Within ML-r2SCAN+U+rVV10 and HSE06, monoclinic CuTi₂O₅ (space group C2/c, no. 15) is found to have an electronic contribution to the dielectric constant of 5.3.
Pt(111) on ScN(001) (rock salt structure) was studied in ML-r2SCAN+rVV10 with HSE06 band edges, where its Schottky barrier height for electrons equals 0.2 eV.
Within ML-r²SCAN, cubic LaMg₃N₃ (space group I4₁32, no. 214) is found to have an effective mass of holes of 2.0 m_0.
Ba migration by the vacancy mechanism in Ba2V2O7 (space group P-1) (charge: 2, path: the easiest) was studied in ML-HSE06 on a learned potential's paths, where its diffusion barrier equals 1.2 eV.
Within ML-r2SCAN+rVV10, a monoclinic Ag₆TeS₂(110) slab (space group C2/c, no. 15) is found to have a specific surface energy of 0.4 J/m2.
Cs2NaSiF6 (space group P2/c) was studied in ML-r²SCAN, where its effective mass of electrons equals 1.3 m_0.
Pm-3m KZnF3(100) on P-421m AgYTe2(001) was studied in ML-r2SCAN+rVV10 with HSE06 band edges, where its valence band offset of the film with respect to the substrate equals -4.3 eV.
Within ML-GGA-PBEsol, monoclinic Pd₅Te (space group C2/m, no. 12) is found to have an estimated energy band gap of 0.0 eV.